Machine-learning estimates, not calculations

formula & theory & remark & result \\
\hline
Fm-3m Al(111) on Fm-3m PbSe(110) & surrogate r²SCAN+rVV10 & this method failed a lab check: work of separation & interface separation energy 0.79 J m-2 \\
Hf(101̄0) [P6₃/mmc] on Rb₂ZnCl₄(011) [Pnma] & surrogate r²SCAN+rVV10 & this method failed a lab check: work of separation & interface separation energy 0.87 J m-2 \\
CoAl(110) on top of MnP-structured NiSi(111) & surrogate r²SCAN+rVV10 & this method has passed no lab check, and failed one on pairs that react & work of interfacial separation per unit area 3.62 J m-2 \\
HfRu(111) [Pm3̄m] on C(111) [Fd3̄m] & surrogate r²SCAN+rVV10 & this method failed a lab check: work of separation & interface separation energy 6.29 J m-2 \\
I4/mmm WSi2(101) on R-3c CaCO3(10-14) & surrogate r²SCAN+rVV10 & this method failed a lab check: work of separation & interface separation energy 0.67 J m-2 \\
Zr₅Si₃(0001) [P6₃/mcm] on Co₂AlSi₂(0001) [P3̄m1] & surrogate r²SCAN+rVV10 & - & interface separation energy 3.48 J m-2 \\
Co₂MnAl(111) [Fm3̄m] on TaN(101̄0) [P6̄2m] & surrogate r²SCAN+rVV10 & - & interface separation energy 4.57 J m-2 \\
P21/m ZrTe3(001) on Fd-3m CoCr2O4(111) & surrogate r²SCAN+rVV10 & this method failed a lab check: work of separation & interface separation energy 0.62 J m-2 \\